We used a machine-learned model to estimate what the named method would give for every value below; these are not calculations or measurements. Some random noise has been added.

Next is one Sc atom adsorbed on the sheet in the first coordination shell of a single P atom replacing S in monolayer WS2, where ML-predicted HSE06 puts the binding energy (drop in energy from two distant neutral defects to one neutral pair) at 2.7 eV.
When monoclinic HfO2 containing Hf at an interstitial site and Pd at an interstitial site as nearest neighbours (remark: all defects neutral) is treated with ML-predicted HSE06, the pairwise binding energy is 0.3 eV.
According to ML-predicted HSE06, the neutral binding energy (referenced to the two isolated neutral defects, positive if pairing is favoured) for an empty Si lattice site and a single Ag atom replacing N in adjacent positions in the Si2N2O lattice equals about 7.2 eV.
As for As at a site normally held by O directly beside As substituting for O in SrTiO3 (I4/mcm), the binding energy (energy released when two neutral defects form a neutral pair) with ML-predicted HSE06 comes out at 1.97 eV.
The entry for substitutional B on the Si site next to the Ta-on-Si substitution in Si3N4 (P63/m) records the ML-predicted HSE06 binding energy (drop in energy from two distant neutral defects to one neutral pair) as 4.5 eV.
According to ML-predicted HSE06, the pairwise binding energy for an extra Zr atom between lattice sites and Be occupying one Ce site in adjacent positions in the CeO2 lattice (remark: all defects neutral) equals 6.85 eV.
With the ML-predicted HSE06 functional, the pair binding energy (energy of the isolated neutral defects minus that of the neutral pair) for InGaAs2 (P-4m2) containing interstitial B and Au at a site normally held by In as nearest neighbours works out to 2.2 eV.
We consider a defect pair in InP with an interstitial Co atom next to the H-on-P substitution, for which the ML-predicted HSE06 binding energy (cost of moving the two defects far apart, all species neutral) is about 1.85 eV.
For interstitial Zn immediately neighbouring one Pt atom in place of a host C atom in diamond, the pair stabilization energy (energy saved by combining two neutral defects into a neutral complex) at the ML-predicted HSE06 level of theory is 3.5 eV.
In the case of Sb substituting for In immediately neighbouring interstitial Pt in InP, the pair binding energy (neutral charge states, negative if unbound) from ML-predicted HSE06 is 0.9 eV.
For a system consisting of ZnO (P63mc) with the Mo_Zn substitutional defect sitting right next to the Bi-on-O substitution (remark: all defects neutral), the ML-predicted HSE06 defect-pair binding energy is 2.2 eV.
The ML-predicted HSE06 neutral-pair binding energy for Re on the Mo sublattice in the first coordination shell of P occupying one Se site in monolayer MoSe2 is 1.1 eV.
